Machine-learning estimates, not calculations

With ML-estimated HSE06, we obtain for Fe on Al's site next to P on O's site in α-Al2O3 (space group R-3c) (remark: shallow levels aren't counted) a (3+/4+) transition level above the valence band of 1 eV.